Predictions of a model fitted to DFT for known or invented materials (not first-principles results).

ML-r²SCAN gives Ca2Pd3SbV4 (P-4m2) a predicted bandgap of 0.00 eV.